These calculated values have been blurred a little, so none is exact

When B on Mg's site next to a vacancy of Mg in MgO in Fm-3m is calculated with approximate DFT-HSE06, the transition level below conduction band (+1/0) is 6.03 eV.

We ran approximate DFT-HSE06 on the Al–Si complex (Al_In–Si_In) in bixbyite indium oxide (remark: the host may rearrange around Al_In–Si_In(+3)) and found that its transition level below conduction band (+3/+2) is 2.48 eV.

When C on O's site next to N on O's site in HfZrO4 in Pc (an ordered alloy) is calculated with approximate DFT-HSE06 (remark: a level of C_O–N_O may be missing), the transition level below conduction band (+1/0) is 2.43 eV.

When the F–N complex (F_O–N_O) in hexagonal lanthanum oxide in P-3m1, #164 is calculated with approximate DFT-HSE06 (remark: F_O–N_O(+1) is lower with its parts further apart), the transition level below conduction band (+1/0) is 3.56 eV.

When the Hf–vacancy complex (Hf_Zr–Vac_O) in baddeleyite (zirconia) is calculated with approximate DFT-HSE06 (remark: at or just beyond a band edge in HSE06), the transition level below conduction band (-1/-2) is 0.24 eV.

We ran approximate DFT-HSE06 on the C–Li complex (C_O–Li_i) in monoclinic gallium oxide and found that its transition level below conduction band (+1/-1) is 1.08 eV.

When the Mg–Mg complex (Mg_Hf–Mg_Hf) in monoclinic hafnium oxide is calculated with approximate DFT-HSE06 (remark: the host may rearrange around Mg_Hf–Mg_Hf(+1); a lower state of Mg_Hf–Mg_Hf(+1) may be missing; the host may rearrange around Mg_Hf–Mg_Hf(0)), the transition level below conduction band (+1/0) is 5 eV.

When the Hf–vacancy complex (Hf_Ge–Vac_O) in α-quartz germanium dioxide is calculated with approximate DFT-HSE06, the transition level below conduction band (+2/0) is 1.93 eV.

We ran approximate DFT-HSE06 on the S–Zn complex (S_Si–Zn_Si) in Si (silicon) and found that its transition level below conduction band (+1/0) is 0.87 eV.

When the Ga–Ga complex (Ga_Si–Ga_Si) in 4H-silicon carbide is calculated with approximate DFT-HSE06, the transition level below conduction band (-1/-2) is 2.26 eV.

When the Ag–Ga complex (Ag_Zn–Ga_Zn) in ZnO (zinc oxide) is calculated with approximate DFT-HSE06, the transition level below conduction band (+1/0) is 1.61 eV.

We ran approximate DFT-HSE06 on the B–C complex (B_Si–C_N) in beta-silicon nitride and found that its transition level below conduction band (-1/-2) is 2.81 eV.